# Values estimated by a neural network for possibly hypothetical materials (not first-principles results)

Crystal & Space group & Theory & Remark & Result \\
\hline
PdRh3Ti4 & Pmma, no. 51 & ML-DFT-r2SCAN & - & Im ε_inter at ħω = 5 eV 11.8 \\
Pm-3m AuZn(110) on P63/mmc WSe2(0001) & - & ML-r2SCAN+rVV10 with HSE06 band edges & this method failed a lab check & EF − Ev at the interface 0.72 eV \\
Sr20FeAg7Pd4 & Pbam & ML-DFT-r2SCAN & - & luminous transmittance of a 10 nm thick film 49.0 % \\
AuCoY4 & F-43m, no. 216 & ML-DFT-r2SCAN & - & normalized volume derivative of the magnetic moment, (V/M)(dM/dV) 5.57 \\